Machine-learning estimates, not calculations

tetragonal rutile SnO2, niobium replacing a tin atom beside niobium at a tin site by ML-predicted HSE06 -> E_B (neutral) -0.18 eV
β-Si3N4, nearest-neighbor pair of a missing N atom and Cd at a Si site by estimated HSE06 -> binding energy (positive if they attract) (Fermi level at mid-gap) 3.63 eV